Approximate values from a learned model for known or invented materials (not first-principles results)

[ML-r2SCAN and r2SCAN+rVV10] Mg2TeO (I-42d): electronic contribution to the dielectric constant = 4.8